# Predictions of a model fitted to DFT for materials that may not exist (not first-principles results)

ML-DFT (r2SCAN) run on RaLa2Si4Au3 (P-421m), (001) surface finished: surface energy γ = 0.8 J/m2
ML-DFT (r2SCAN) run on Hf2NbIr (Fm-3m), (211) surface finished: surface energy γ = 2.2 J/m2
ML-DFT (r2SCAN) run on rhombohedral Ni8Fe4Y2BaP16 (R-3m, No. 166), (20-25) surface plane finished: surface energy γ = 1.3 J/m2
ML-DFT (r2SCAN) run on hexagonal SnTmLi (P6_3mc, No. 186), (10-10) surface plane finished: surface energy γ = 1.2 J/m2
ML-DFT (r2SCAN) run on tetragonal Pd4Cu3Co (P4/mmm, No. 123), (103) surface plane finished: surface energy γ = 1.7 J/m2
ML-DFT (r2SCAN) run on trigonal TcTaC2 (P3m1, No. 156), (11-20) surface plane finished: surface energy γ = 3.1 J/m2
ML-DFT (r2SCAN) run on orthorhombic ReEr2B6 (Pbam, No. 55), (010) surface plane finished: surface energy γ = 2.8 J/m2
ML-r2SCAN+rVV10 run on tetragonal CoLaC2 (P4_1, No. 76), (110) surface plane finished: surface energy γ = 1.6 J/m2
ML-DFT (r2SCAN) run on triclinic MnNa16Ge7O24 (P1, No. 1), (111) surface plane finished: surface energy γ = 0.7 J/m2
ML-RPBE run on monoclinic gallium antimonide (GaSb) (C2/m, No. 12), (1-10) surface plane finished: surface energy γ = 0.2 J/m2
ML-DFT (r2SCAN) run on tetragonal GaPt3B5 (I4, No. 79), (100) surface plane finished: surface energy γ = 1.2 J/m2
ML-DFT (r2SCAN) run on hexagonal diyttrium carbide (Y2C) (P6_3/mmc, No. 194), (10-12) surface plane finished: surface energy γ = 1.1 J/m2